Every entry in this file is a machine-learned estimate of what the listed functional would return, not a calculated or measured result. Some random noise has been added.

At the estimated r2SCAN level, the interfacial work of separation (both surfaces relaxed, impurity retained by the one that binds it more strongly) for the Pt(111)/YOF(0001) (rhombohedral oxyfluoride structure) junction incorporating a sheet density of 4.6e14 C atoms per cm² (remark: not checked against measurements) is about 0.15 J/m².
Turning to Os(0001) bonded to Pt-ended PtCoO2(0001) (delafossite structure) with F at a dose of 8.3e14 cm^-2 in between (remark: not checked against measurements), the estimated r2SCAN relaxed film-substrate work of separation amounts to 1.99 J/m2.
Here the work of separation (relaxed, with the impurity staying on whichever surface gives the lower energy) for the Sn(100)/RuSi(110) (caesium chloride structure) interface after the addition of Cr at a dose of 7.0e14 cm^-2 (remark: this method has passed no lab check, and failed one on pairs that react) is given by estimated r2SCAN+rVV10 as 2.8 J/m².
The value we adopt for the estimated r2SCAN+rVV10 work of separation after relaxation of Ta(110) in contact with C-ended antiperovskite-type Ti3AlC(111) across an interface containing 9.5 atoms of O per square nanometre (remark: this method has passed no lab check, and failed one on pairs that react) is 3.55 J/m2.
The estimated r2SCAN+rVV10 relaxed separation work (lower of the values for leaving the impurity on the film or on the substrate) for Hf-ended orthorhombic perovskite-type SrHfO3(101) covered first with an amount of H equivalent to 0.50 ML and then with Sn(100) (remark: this method failed a lab check: a work of adhesion's change between two substrates) is about 0.7 J/m2.
System: the interface between Cu(111) and Ni2Si(210) (Co2Si structure) containing 2/3 ML of O (remark: this method has passed no lab check, and failed one on pairs that react); functional: estimated r2SCAN+rVV10; relaxed work of separation (cost per unit area of detaching the film, with the impurity on the more favourable face): about 1.3 J/m².
